Properties predicted by machine learning for real and hypothetical materials

Formula	Symmetry	System	Method	Remark	Result
tetragonal Os	I4_1/amd	dilute La solute	ML-r²SCAN	-	solution energy E_sol (elemental solute reference) 4.3 eV
Tl(0001) on BaWO4(001) (scheelite structure)	-	-	ML-r2SCAN+rVV10	this method failed a lab check	W_sep 0.4 J m⁻²
rhombohedral PrRbS2	R-3m	-	ML-r²SCAN	4f levels left out	predicted energy band gap 2.6 eV
rhombohedral Co7Mn2Pt5	R-3c	-	ML-r²SCAN	-	modulus of elasticity in shear 84 GPa